Calculated results with some random noise added

We ran approximate HSE06 on W on the Hf sublattice next to an empty O lattice site in HfZrO4 in Pc (an ordered alloy) (remark: some electrons of W_Hf–v_O(-3) may be the host's own) and found that its CBM-referenced depth of ε(-2/-3) is 0.51 eV. When Al at a Si site paired with Si substituting for C in 4H-SiC in P63mc is calculated with approximate HSE06, the energy of the +1/0 transition below the conduction band bottom is 2.16 eV. When the Ga_Al-V_Al complex in α-Al2O3 in R-3c is calculated with approximate HSE06 (remark: Ga_Al–v_Al can rearrange into a lower defect), the 0/-1 level below the conduction band minimum is 6.57 eV. We ran approximate HSE06 on an empty N lattice site and a single C atom replacing B on neighbouring sites in h-BN in P63/mmc (remark: C_B–v_N can rearrange into a lower defect) and found that its transition level below conduction band (+2/+1) is 4.37 eV. When Sc on the Zr site beside a C_O substitution in monoclinic ZrO2 is calculated with approximate HSE06, the transition level below conduction band (+1/-3) is 1.81 eV. When the first-neighbour pair formed by the Mo_W substitutional defect and P on the Se sublattice in 2H-WSe2 in P63/mmc is calculated with approximate HSE06, the 0/-1 thermodynamic level below the CBM is 1.17 eV. We ran approximate HSE06 on a complex of Mg at a site normally held by Ga and Al at a site normally held by Ga at nearest-neighbour separation in β-Ga2O3 in C2/m and found that its distance of the 0/-1 level below the conduction band is 3.32 eV.